Surrogate-model predictions

monoclinic HfO2, Na on Hf's site next to a vacancy of Hf by ML-predicted HSE06 → binding energy (positive if they attract) (Fermi level at the conduction band's bottom) -1.63 eV
quartz (SiO2) in P3221, C on O's site next to a vacancy of Si by ML-predicted HSE06 → energy lowering upon pairing, C_O(0) + v_Si(0) → C_O–v_Si(0) 6.77 eV